Crystal; Theory; Remark; Mean cation coordination number
amorphous 53.2ZnO-19.6Ta₂O₅-20.3MgO-7Al₂O₃ (mol%); ML-r2SCAN+rVV10; a learned potential made the glass; 4.89
amorphous 72.6SnO₂-13.4Ta₂O₅-10.8Al₂O₃-3.2In₂O₃ (mol%); ML-r2SCAN+rVV10; a learned potential made the glass; 5.68
a-Al21.9La13.3Hf7.7O34.2N22.8; ML-r2SCAN+rVV10; a learned potential made the glass; 5.10
amorphous 77TiO₂-23TeO₂ (mol%); ML-r2SCAN+rVV10; a learned potential made the glass; 5.19
amorphous Si53K32B15 oxide; ML-r2SCAN+rVV10; a learned potential made the glass; 4.69
amorphous 70.2ZnO-12.5Ga₂O₃-6.5In₂O₃-10.7CaO (mol%); ML-r2SCAN+rVV10; a learned potential made the glass; 4.48
amorphous 79.5SiO₂-13.3B₂O₃-7.2Al₂O₃ (mol%); ML-r2SCAN+rVV10; a learned potential made the glass; 3.78
amorphous P57In25Sn18 oxide; ML-r2SCAN+rVV10; a learned potential made the glass; 4.72
amorphous 37.9Ga₂O₃-62.1SiO₂ (mol%); ML-r2SCAN+rVV10; a learned potential made the glass; 4.19
amorphous 65ZrO₂-35GeO₂ (mol%); ML-r2SCAN+rVV10; a learned potential made the glass; 5.76
amorphous 68.1Ga₂O₃-31.9SnO₂ (mol%); ML-r2SCAN+rVV10; a learned potential made the glass; 4.90
a-La₀.₅₇Hf₀.₄₃O₁.₀₀₅N₀.₄₇₃; ML-r2SCAN+rVV10; a learned potential made the glass; 5.97
a-Hf₀.₇₃Zr₀.₂₇O₀.₈N₀.₈; ML-r2SCAN+rVV10; a learned potential made the glass; 5.92
amorphous 35.1Ta₂O₅-64.9SiO₂ (mol%); ML-r2SCAN+rVV10; a learned potential made the glass; 4.72
amorphous 77.2SiO₂-11.7B₂O₃-5.3Al₂O₃-5.8TiO₂ (mol%); ML-r2SCAN+rVV10; a learned potential made the glass; 3.82
amorphous 84.5HfO₂-7Ta₂O₅-8.6GeO₂ (mol%); ML-r2SCAN+rVV10; a learned potential made the glass; 6.21
amorphous 78.8SiO₂-10.3Al₂O₃-6.1B₂O₃-4.8Li₂O (mol%); ML-r2SCAN+rVV10; a learned potential made the glass; 3.90
amorphous Al58Si21Hf21 oxide; ML-r2SCAN+rVV10; a learned potential made the glass; 4.81
a-Ge₀.₉₂Nb₀.₀₈O₀.₅₀₄N₁.₀₂₄; ML-r2SCAN+rVV10; a learned potential made the glass; 4.40
amorphous As57Sn22Zr21 oxide; ML-r2SCAN+rVV10; a learned potential made the glass; 5.03
amorphous 52.7Al₂O₃-26SiO₂-21.4CaO (mol%); ML-r2SCAN+rVV10; a learned potential made the glass; 4.62
a-Si₀.₈₆B₀.₁₄O₀.₉₆₅N₀.₆₄₃; ML-r2SCAN+rVV10; a learned potential made the glass; 3.83
amorphous Ti74Ta26 oxide; ML-r2SCAN+rVV10; a learned potential made the glass; 5.64
amorphous Si82Co18 oxynitride with 31% N; ML-r2SCAN+rVV10; a learned potential made the glass; 4.07
a-Nb₀.₈P₀.₂O₁.₈₄₉N₀.₄₃₄; ML-r2SCAN+rVV10; a learned potential made the glass; 5.14
amorphous Hf62Al33Mo5 oxide; ML-r2SCAN+rVV10; a learned potential made the glass; 5.81
amorphous Zn80In15Sn5 oxide; ML-r2SCAN+rVV10; a learned potential made the glass; 4.43
amorphous 70ZnO-17SiO₂-13WO₃ (mol%); ML-r2SCAN+rVV10; a learned potential made the glass; 4.35
amorphous Al50Zr50 oxynitride with 17% N; ML-r2SCAN+rVV10; a learned potential made the glass; 5.36
amorphous 44.2HfO₂-26.5SiO₂-10.5Y₂O₃-18.8ZrO₂ (mol%); ML-r2SCAN+rVV10; a learned potential made the glass; 5.84
amorphous 37.9Ta₂O₅-62.1ZrO₂ (mol%); ML-r2SCAN+rVV10; a learned potential made the glass; 6.11
amorphous 40.3Al₂O₃-27.7Y₂O₃-16.8ZnO-15.1TiO₂ (mol%); ML-r2SCAN+rVV10; a learned potential made the glass; 5.23